Ni6Cu2C (space group P4/mmm) was studied in ML-r2SCAN meta-GGA, where its ħω_p equals 3.16 eV.